These calculated values have been blurred a little, so none is exact

TiO2 (space group P42/mnm), He on interstitial sites [0], rutile by approximate r2SCAN → diffusion barrier (along [0 0 1]) 0.35 eV
HfSiO4 (space group I41/amd), V_O vacancy next to a H_i interstitial by approximate HSE06 (remark: the atom fills the vacancy) → transition level above valence band (+1/-1) 5.63 eV
alpha-Al2O3 (space group R-3c), Cl_O substitution paired with substitutional N on the O sublattice by approximate HSE06 → binding energy of the complex formed via Cl_O(+1) + N_O(-1) → Cl_O–N_O(0) 0.46 eV
diamond cubic Si, Zn on Si's site next to interstitial F by approximate HSE06 → thermodynamic 0/-1 level above the valence band 0.7 eV
Ir, He atom at an interstitial site, fcc by approximate r2SCAN → migration energy (in all three dimensions) 0.29 eV
LiTaO3 (space group R3c), Ga_int in the +3 charge state, rhombohedral by approximate r2SCAN → kinetic barrier to long-range diffusion (within the (0 0 1) plane) 2.72 eV
zinc-blende GaP, N on P's site next to a vacancy of Ga by approximate HSE06 (remark: N_P–v_Ga can rearrange into a lower defect; v_Ga can rearrange into a lower defect) → binding energy of the neutral pair 0.29 eV
monoclinic HfO2 (space group P21/c), complex of silicon substituting for hafnium and yttrium on the hafnium site by approximate HSE06 (remark: some electrons of Si_Hf–Y_Hf(-2) may be the host's own) → depth of the -1/-2 level below the CBM 1.3 eV
wurtzite GaN, first-neighbour pair formed by a vacancy left by a missing N atom and Fe substituting for Ga by approximate HSE06 → E(0/-1) − E_VBM 2.98 eV
zinc-blende GaAs, nearest-neighbour pair of substitutional Sn on the Ga site and the V_As defect by approximate HSE06 (remark: Sn_Ga–v_As can rearrange into a lower defect) → location of ε(+2/0) above the valence band edge 0.09 eV
crystalline InGaZnO4, with Ga and Zn ordered in rows, mobile interstitial Ge, q = +2 by approximate HSE06 → kinetic barrier to long-range diffusion (along [0 1 0]) 1.56 eV
bulk 2H-MoS2, Cl_S substitution paired with W replacing a Mo atom by approximate HSE06 → binding energy (positive if they attract) (between neutral defects) -0.22 eV
AlN (space group P63mc), Zn migration by the interstitial mechanism, wurtzite, charge 0 by approximate r2SCAN → energy barrier for diffusion (excluding formation) (within the (0 0 1) plane) 0.7 eV
tetragonal SrTiO3 (space group I4/mcm), single Mg atom replacing Ti adjacent to La occupying one Sr site by approximate HSE06 (remark: sensitive to the host's soft mode; the perfect host can distort, which the reference lacks; the host may rearrange around La_Sr–Mg_Ti(+1); the host may rearrange around Mg_Ti(0)) → binding energy when E_F lies at the host's own trapped hole's level 0.38 eV
β-Ga2O3, substitutional Si on the Ga sublattice next to a Zn atom occupying a Ga site by approximate HSE06 → charge-conserving binding energy for Si_Ga(+1) + Zn_Ga(-1) → Si_Ga–Zn_Ga(0) 0.75 eV
quartz-type GeO2, Si_Ge substitution paired with silicon substituting for germanium by approximate HSE06 → binding energy at E_F = the host's own trapped hole's level -0.16 eV
CuAu-I ordered InGaAs2 (space group P-4m2), H interstitial next to C occupying one As site, an ordered alloy by approximate HSE06 → binding energy (positive if they attract) (between neutral defects) 2.2 eV
fcc Cu, Ni_Cu with a neighbouring V_Cu by approximate r2SCAN → migration energy (in all three dimensions) 1.21 eV
cuprite Cu2O, Cl on O's site next to a vacancy of Cu by approximate HSE06 (remark: the host may rearrange around Cl_O(-1)) → equilibrium binding energy at the conduction band's bottom 0.62 eV
2H-WS2, Cl on S's site next to O on S's site by approximate HSE06 → defect-pair binding energy for Cl_S(+1) + O_S(0) → Cl_S–O_S(+1) 0 eV
rutile SnO2 (space group P42/mnm), substitutional antimony on the tin sublattice next to the tin vacancy by approximate HSE06 (remark: the host may rearrange around Sb_Sn–v_Sn(0); Sb_Sn–v_Sn can rearrange into a lower defect) → energy of the 0/-2 transition above the valence band top 1.92 eV
β-Si3N4, Ti at a Si site next to interstitial H by approximate HSE06 → binding energy associated with Ti_Si(-1) + H_i(+1) → Ti_Si–H_i(0) 1.07 eV
α-quartz SiO2, Sn replacing a Si atom beside Hf at a Si site by approximate HSE06 → defect-pair binding energy for Hf_Si(0) + Sn_Si(0) → Hf_Si–Sn_Si(0) -0.43 eV
diamond (C), S on C's site next to S on C's site by approximate HSE06 (remark: S_C–S_C(+3) may not be converged) → transition level for +3/+2 relative to the VBM -0.04 eV
cubic BN, Au interstitial in the +1 charge state by approximate HSE06 → activation energy for migration (in all three dimensions) 3.84 eV
zincite (ZnO), complex of Cu on the Zn site and F replacing an O atom by approximate HSE06 → pair binding energy for a Fermi level at the valence band's top 0.04 eV
hexagonal La2O3, interstitially diffusing Zn carrying total charge +2 by approximate HSE06 (remark: The lowest form's or the saddle's largest moves, in the smaller cell and then in HSE06, add up to over 0.8 Å, so HSE06's value is less sure) → migration barrier (within the (0 0 1) plane) 0.12 eV
germanium, B-on-Ge substitution as a nearest neighbour of a single O interstitial by approximate HSE06 → binding energy (positive if they attract) (B_Ge(-1) + O_i(0) → B_Ge–O_i(-1)) 0.82 eV
cubic Sc2O3 (space group Ia-3), nearest-neighbor pair of a missing O atom and Al substituting for Sc by approximate HSE06 → reaction energy gain for Al_Sc(0) + v_O(0) → Al_Sc–v_O(0) 0.23 eV
Hf0.5Zr0.5O2 in hafnia's polar orthorhombic form, with Hf and Zr in alternate (001) planes, Al substituting for Zr immediately neighbouring the Ti-on-Hf substitution by approximate HSE06 (remark: the host may rearrange around Al_Zr–Ti_Hf(+1); the host may rearrange around Al_Zr–Ti_Hf(+2)) → transition level above valence band (+2/+1) 0.35 eV
monoclinic ZrO2, complex of Si on the Zr sublattice and the C-on-O substitution at nearest-neighbour separation by approximate HSE06 → ε(+3/+2) referenced to the valence band edge 3.18 eV
3C-SiC (space group F-43m), 1NN complex of N at a site normally held by C with a single Al atom replacing Si by approximate HSE06 → complex binding energy for total charge 0 0.91 eV